Calculated results with some random noise added

formula & symmetry & system & method & remark & result \\
\hline
polar orthorhombic HfO2 & - & nearest-neighbor pair of the O vacancy and a Si_Hf substitution & approximate HSE06 & - & ε(-3/-4) above the valence band maximum 5.29 eV \\
β-Ga2O3 & C2/m & Fe_Ga-N_O pair & approximate HSE06 & - & location of ε(+1/0) above the valence band edge 1.11 eV \\
HfZrO4 & Pc & Mg_Hf-Y_Zr pair, an ordered alloy & approximate HSE06 & the host may rearrange around Mg_Hf–Y_Zr(+1); the host may rearrange around Mg_Hf(+1); a lower state of Mg_Hf(+1) may be missing; the host may rearrange around Y_Zr(+1) & binding energy (Fermi level at the host's own trapped hole's level) 0.37 eV \\
4H-SiC & - & P in place of one C atom beside substitutional B on the C sublattice & approximate HSE06 & - & binding energy associated with B_C(-1) + P_C(+1) → B_C–P_C(0) 0.08 eV \\
monoclinic ZrO2 & - & Ge on Zr's site next to Nb on Zr's site & approximate HSE06 & - & defect-pair binding energy for Ge_Zr(-2) + Nb_Zr(-1) → Ge_Zr–Nb_Zr(-3) -0.19 eV \\
Ru & P63/mmc & Zn on Ru moving with a neighbouring V_Ru, hcp & approximate r2SCAN & - & migration barrier (in all three dimensions) 2.04 eV \\
C & - & interstitial Fe in charge state 0, diamond-cubic, unpaired electrons: 2 & approximate r2SCAN & - & migration barrier (in all three dimensions) 0.55 eV \\
wurtzite ZnO & - & Li on Zn's site next to S on O's site & approximate HSE06 & - & +1/-1 thermodynamic level (from VBM) 0.78 eV \\
bixbyite In2O3 & Ia-3 & Si-on-In substitution next to the F interstitial & approximate HSE06 & the host may rearrange around Si_In–F_i(+1); Si_In–F_i(0) is lower with its parts further apart; Si_In–F_i can rearrange into a lower defect & +1/0 level relative to the VBM 1.17 eV \\
2H-MoS2 & P63/mmc & vacancy on the Mo sublattice with Cl substituting for S as its nearest neighbour & approximate HSE06 & - & binding energy (positive if they attract) (Cl_S(+1) + v_Mo(-2) → Cl_S–v_Mo(-1)) 2.21 eV \\
BeO & - & In_Be + V_Be complex [-1], wurtzite & approximate HSE06 & - & long-range migration barrier (within the (0 0 1) plane) 2.12 eV \\
zinc-blende CdTe & F-43m & 1NN complex of Cl on the Te sublattice with substitutional Ga on the Cd site & approximate HSE06 & - & energy gain upon Cl_Te(+1) + Ga_Cd(+1) → Cl_Te–Ga_Cd(+2) -0.45 eV \\
α-quartz SiO2 & - & Al_Si-N_O complex & approximate HSE06 & - & energy of the 0/-1 transition above the valence band top 3.26 eV \\
BAs & F-43m & -2 state of Te on the As site paired with a As vacancy, zinc-blende & approximate HSE06 & In r2SCAN the search met a form with two or more host atoms on other elements' sites, 8.0 eV under the path's top; The r2SCAN search in 64 sites also met a path whose top is at only about 7.8 eV; The program warned of excitonic_instability at the lowest form or on the highest hop, so an electronic state may not be the lowest & migration barrier (in all three dimensions) 9.32 eV \\
Cu2O & Pn-3m & O vacancy and one N atom in place of a host O atom on neighbouring sites & approximate HSE06 & - & binding energy (positive if they attract) (Fermi level at the conduction band's bottom) 0.03 eV \\
zircon, ZrSiO4 & - & F_O with a neighbouring V_O carrying total charge +3 & approximate HSE06 & The r2SCAN search in 324 sites also met a path whose top is at only about 2.3 eV & kinetic barrier to long-range diffusion (in all three dimensions) 2.59 eV \\
silicon & - & Pt_Si-Te_Si complex & approximate HSE06 & - & stabilization energy of the pair in Pt_Si(-1) + Te_Si(+1) → Pt_Si–Te_Si(0) 1.04 eV \\
anatase TiO2 & - & Y on Ti's site next to interstitial H & approximate HSE06 & - & neutral binding energy 3.13 eV \\
2H-WS2 & P63/mmc & O on S's site next to a vacancy of W & approximate HSE06 & O_S–v_W(-3) may not be converged & ε(-2/-3) above the valence band maximum 1.8 eV \\
AlN & P63mc & Si hopping via vacancies, wurtzite, on Al's site, paired with a vacancy of Al, charge -2 & approximate r2SCAN & - & migration barrier (within the (0 0 1) plane) 3.29 eV \\
wurtzite GaN & - & In on Ga's site next to a vacancy of N & approximate HSE06 & - & binding energy (positive if they attract) (between neutral defects) 0.65 eV \\
α-quartz GeO2 & - & H atom at an interstitial site & approximate HSE06 & the host may rearrange around H_i(-1) & transition level above valence band (+1/-1) 4.91 eV \\
bixbyite Sc2O3 & - & Ti atom at an interstitial site [+2], unpaired electrons: 2 & approximate r2SCAN & - & long-range migration barrier (in all three dimensions) 2.12 eV \\
bulk 2H-WSe2 & - & nearest-neighbour configuration of a vacancy left by a missing W atom and the W monovacancy & approximate HSE06 & v_W–v_W(-3) may not be converged & ε(-2/-3) − E_V 0.87 eV \\
zinc-blende GaAs & - & In substituting for Ga next to a H_i interstitial & approximate HSE06 & - & binding energy in the neutral charge state -0.2 eV \\
Co & P63/mmc & vanadium migration by the vacancy mechanism, hcp, on Co's site, paired with a vacancy of Co & approximate DFT (r2SCAN) & - & migration barrier in all three dimensions 1.24 eV \\
diamond-cubic Ge & Fd-3m & B substituting for Ge in the first coordination shell of Al occupying one Ge site & approximate HSE06 & - & binding energy with pair and constituents neutral -0.57 eV \\
MgO & Fm-3m & Hf interstitial with charge +4, rock-salt & approximate HSE06 & 1 of the search's elastic bands or relaxations gave no result, which could hide a lower path; r2SCAN's barrier changed by +1.18 eV from the smaller supercell to the larger, so it may not be converged in the cell's size; In r2SCAN another form that isn't compact lies up to 0.4 eV below the one that the barrier counts from & migration energy (in all three dimensions) 3.99 eV \\
zinc-blende SiGe & F-43m & P_Ge-V_Si pair, an ordered alloy & approximate HSE06 & - & binding energy for P_Ge(+1) + v_Si(-1) → P_Ge–v_Si(0) 0.95 eV \\
cubic BN & - & complex of a vacant N site and C substituting for N at nearest-neighbour separation & approximate HSE06 & C_N–v_N can rearrange into a lower defect; v_N can rearrange into a lower defect & binding energy (positive if they attract) (C_N(0) + v_N(+1) → C_N–v_N(+1)) 1.42 eV \\
α-Al2O3 & - & extra, interstitial Cu atom & approximate HSE06 & the host may rearrange around Cu_i(-1) & position of the +1/-1 level above the VBM 7.45 eV \\
crystalline InGaZnO4, with Ga and Zn ordered in rows & - & F substituting for O paired with a F_i interstitial & approximate HSE06 & F_i can rearrange into a lower defect & binding energy, neutral complex from neutral partners 2.93 eV \\